glassy 48.4Al2O3·43.8SiO2·7.8La2O3; an ML model of a learned potential; density (d) 3.13 g cm⁻³
amorphous Y94La6 oxide; an ML model of a learned potential; density (d) 4.87 g cm⁻³
glassy Mg0.56Ga0.35La0.09O1.029N0.127; an ML model of a learned potential; density (d) 3.90 g cm⁻³
glassy 40.3Al2O3·45SiO2·14.7La2O3; an ML model of a learned potential; density (d) 3.48 g cm⁻³